{"compound": "amorphous Nb57Ge43 oxide", "method": "ML-r2SCAN+rVV10", "remark": "a learned potential made the glass", "density [g/cm³]": 3.92}